These calculated values have been blurred a little, so none is exact

approximate HSE06 hybrid DFT predicts that the Mn-Ga pair (Mn_Ga–Ga_i) in wurtzite GaN in P6_3mc (remark: Mn_Ga–Ga_i(+1) has rearranged away from the named sites) has an association energy for Mn_Ga (q = -1) + Ga_i (q = +2) → (Mn_Ga–Ga_i) (q = +1) (energy cost of separating the pair) of 3.17 eV.
approximate HSE06 hybrid DFT gives Be on Al's site next to Mg on Al's site in wurtzite AlN in P63mc an association energy for Be_Al (q = 0) + Mg_Al (q = -1) → (Be_Al–Mg_Al) (q = -1) (energy cost of separating the pair) of 0.44 eV.
approximate HSE06 hybrid DFT predicts that the C-S pair (C_O–S_O) in α-quartz SiO2 in P3_221 (remark: C_O–S_O(-1) has rearranged away from the named sites) has an association energy for C_O (q = -1) + S_O (q = 0) → (C_O–S_O) (q = -1) (energy cost of separating the pair) of 0.82 eV.
approximate HSE06 hybrid DFT gives the Cl-O pair (Cl_O–O_i) in baddeleyite (ZrO2) (remark: Cl_O–O_i(+3) has rearranged away from the named sites) an association energy for Cl_O (q = +1) + O_i (q = +2) → (Cl_O–O_i) (q = +3) (energy cost of separating the pair) of 0.48 eV.
approximate HSE06 hybrid DFT gives the F-vacancy pair (F_O–V_Ga) in monoclinic Ga2O3 (remark: the host may rearrange around v_Ga(-2); v_Ga can rearrange into a lower defect) an association energy for Fermi level in the middle of the gap (energy cost of separating the pair) of 2.06 eV.
approximate HSE06 hybrid DFT gives the Al-La pair (Al_Hf–La_Hf) in monoclinic HfO2 (remark: the host may rearrange around Al_Hf–La_Hf(0)) an association energy for Al_Hf (q = 0) + La_Hf (q = 0) → (Al_Hf–La_Hf) (q = 0) (energy cost of separating the pair) of 1.83 eV.
approximate HSE06 hybrid DFT predicts that the C-Zr pair (C_Al–Zr_Al) in α-Al2O3 has an association energy for C_Al (q = +1) + Zr_Al (q = +1) → (C_Al–Zr_Al) (q = +2) (energy cost of separating the pair) of 0.27 eV.
approximate HSE06 hybrid DFT predicts that the O-Se pair (O_As–Se_As) in ZB GaAs (remark: the host may rearrange around O_As–Se_As(0)) has an association energy for neutral pair from neutral constituents (energy cost of separating the pair) of 0.65 eV.
approximate HSE06 hybrid DFT gives the Ge-O pair (Ge_Y–O_i) in cubic Y2O3 in Ia-3 (remark: some electrons of Ge_Y(-3) may be the host's own) an association energy for Fermi level at the conduction band minimum (energy cost of separating the pair) of -1.37 eV.
approximate HSE06 hybrid DFT gives the Ti-Y pair (Ti_Hf–Y_Hf) in zircon-type HfSiO4 an association energy for Fermi level at the conduction band minimum (energy cost of separating the pair) of -0.63 eV.
approximate HSE06 hybrid DFT predicts that the P-H pair (P_Si–H_i) in beta-Si3N4 (remark: some electrons of P_Si–H_i(-4) may be the host's own; P_Si–H_i(-4) may not be converged; some electrons of P_Si(-3) may be the host's own) has an association energy for Fermi level at the conduction band minimum (energy cost of separating the pair) of 0.11 eV.
approximate HSE06 hybrid DFT gives the Si-Si pair (Si_B–Si_B) in c-BN an association energy for Si_B (q = 0) + Si_B (q = +1) → (Si_B–Si_B) (q = +1) (energy cost of separating the pair) of 1.13 eV.